Estimated by a model fitted to DFT

ML-HSE06 gives La on Sc's site next to P on O's site in cubic Sc2O3 [Ia-3] an energy lowering upon pairing, La_Sc(0) + P_O(+1) → La_Sc–P_O(+1) of 0.41 eV.
surrogate HSE06 gives the F_O-Na_Si pair in alpha-quartz SiO2 [P3221] a pair binding energy (F_O(+1) + Na_Si(-1) → F_O–Na_Si(0)) of 3.58 eV.
surrogate HSE06 gives a complex of a Br atom occupying an O site and a H interstitial in HfO2 [Pca21] an energy gain upon Br_O(+1) + H_i(+1) → Br_O–H_i(+2) of -0.01 eV.
ML-estimated HSE06 predicts that the Cl_N-Sc_Ga pair in wurtzite GaN has a fixed-charge binding energy for Cl_N(0) + Sc_Ga(0) → Cl_N–Sc_Ga(0) of 0.26 eV.
ML-HSE06 predicts that a Ti_Al substitution beside Fe substituting for Al in wurtzite AlN [P63mc] has a complex binding energy with E_F at the conduction band's bottom of -0.17 eV.
surrogate HSE06 gives Nb substituting for Al next to a Si_O substitution in α-Al2O3 a binding energy (positive if they attract) (Nb_Al(0) + Si_O(-1) → Nb_Al–Si_O(-1)) of 2.2 eV.
ML-predicted HSE06 predicts that a single Hf atom replacing B and Be on the B sublattice on neighbouring sites in c-BN has a binding energy with the Fermi level at the conduction band's bottom of -0.18 eV.
ML-estimated HSE06 gives As at a C site paired with a Bi atom occupying a Si site in 3C-SiC a binding energy (positive if they attract) (Fermi level at the conduction band's bottom) of -0.62 eV.
estimated HSE06 predicts that an Al_Si substitution paired with germanium substituting for silicon in orthorhombic Si2N2O has a binding energy (positive if they attract) (between neutral defects) of 0.09 eV.
ML-predicted HSE06 predicts that the F_i-H_i complex in zinc-blende ZnTe has a binding energy of the complex formed via F_i(-1) + H_i(-1) → F_i–H_i(-2) of -0.24 eV.
estimated HSE06 predicts that Ge on Ti's site next to a vacancy of Sr in antiferrodistortive SrTiO3 has a binding energy (attraction positive) for Ge_Ti(0) + v_Sr(-2) → Ge_Ti–v_Sr(-2) of -0.16 eV.
estimated HSE06 predicts that the Co interstitial and a single O vacancy side by side in InGaZnO4 [P2/m] (an ordered alloy) has a complex binding energy with E_F at mid-gap of -0.76 eV.
ML-HSE06 gives an extra C atom between lattice sites and Al substituting for Zr on neighbouring sites in monoclinic ZrO2 a fixed-charge binding energy (q = +1) of 2.12 eV.
ML-HSE06 gives an Ag atom occupying a Zn site next to a F interstitial in wurtzite ZnO [P63mc] a complex binding energy, Ag_Zn(0) + F_i(+1) → Ag_Zn–F_i(+1) of 0.51 eV.
ML-predicted hybrid DFT (HSE06) gives a carbon self-interstitial paired with substitutional vanadium in C [Fd$\bar{3}$m, cubic] a binding energy E$_b$ ($\mathrm{vanadium_{C}}$′ + $\mathrm{C_{i}}^{×}$ → ($\mathrm{vanadium_{C}}$-$\mathrm{C_{i}}$)′, positive means attraction) of 4.11 eV.
surrogate HSE06 gives K on the Mg site beside substitutional Ga on the Mg sublattice in rock-salt MgO a fixed-charge binding energy for Ga_Mg(+1) + K_Mg(-1) → Ga_Mg–K_Mg(0) of 0.61 eV.
ML-HSE06 gives Ga on F's site next to interstitial Co in CaF2 [Fm-3m] a defect-pair binding energy for Ga_F(+1) + Co_i(+1) → Ga_F–Co_i(+2) of 0.84 eV.
ML-predicted HSE06 predicts that In at a site normally held by Si paired with N at an interstitial site at nearest-neighbour distance in c-Si has an equilibrium binding energy at the conduction band's bottom of 0.19 eV.
surrogate HSE06 gives In on Ge's site next to interstitial Ni in zinc-blende SiGe (an ordered alloy) a binding energy (positive if they attract) (In_Ge(-1) + Ni_i(+1) → In_Ge–Ni_i(0)) of 0.54 eV.
ML-predicted HSE06 gives C substituting for O paired with a S atom occupying an O site in cubic Y2O3 [Ia-3] a neutral binding energy of 1.24 eV.
ML-predicted HSE06 predicts that Ti on Hf's site next to W on Hf's site in HfZrO4 [Pc] (an ordered alloy) has a binding energy (attraction positive) for Ti_Hf(0) + W_Hf(0) → Ti_Hf–W_Hf(0) of 0.11 eV.
ML-predicted HSE06 predicts that a nearest-neighbor pair of an extra, interstitial oxygen atom and beryllium in place of one gallium atom in zinc-blende GaP [F-43m] has a E_B (neutral) of 0.38 eV.
ML-HSE06 gives a complex of a N atom occupying an As site and a Na_Ga substitution in zinc-blende GaAs a complex binding energy with E_F at the valence band's top of 0.96 eV.
ML-estimated HSE06 predicts that a missing In atom beside a Cd atom occupying an In site in bixbyite In2O3 has a fixed-charge binding energy (q = -1) of 0.42 eV.
surrogate HSE06 predicts that the Al_Ti-B_Ti pair in anatase TiO2 has a Fermi-level-dependent binding energy at the host's own trapped hole's level of 0.91 eV.
surrogate HSE06 predicts that a complex of substitutional selenium on the arsenic sublattice and a Na_i interstitial in zinc-blende AlAs has a binding energy (positive if they attract) (Fermi level at the valence band's top) of -0.43 eV.
ML-estimated HSE06 predicts that the nearest-neighbour configuration of Li at a site normally held by Zn and an extra F atom between lattice sites in zinc-blende ZnS [F-43m] has a binding energy associated with Li_Zn(-1) + F_i(-1) → Li_Zn–F_i(-2) of -0.22 eV.
surrogate HSE06 predicts that the Ge_Si substitutional defect and Zr substituting for Si on neighbouring sites in β-Si3N4 has a binding energy for E_F pinned at the valence band's top of -0.05 eV.
surrogate HSE06 predicts that Al occupying one Hf site in the first coordination shell of a single Zn atom replacing Si in HfSiO4 [I41/amd] has a binding energy (positive if they attract) (Fermi level at the valence band's top) of 0.52 eV.
surrogate HSE06 gives the Al_Ge-Na_i complex in germanium a binding energy (Fermi level at mid-gap) of 0.38 eV.
ML-estimated HSE06 predicts that the nearest-neighbour pair of the Li_B substitutional defect and C on the As sublattice in zinc-blende BAs has an association energy for C_As(-1) + Li_B(0) + h⁺ → C_As–Li_B(0) of 1.23 eV.
ML-estimated HSE06 gives La on Ga's site next to Li on Ga's site in β-Ga2O3 a binding energy of the 0 complex of 1.09 eV.